R3m Sb2TeSe2(0001) on P63mc MoN(10-10), fit 3 was studied in ML-r2SCAN+rVV10 (remark: this method failed a lab check), where its W<sub>sep</sub> equals 0.92 J/m2.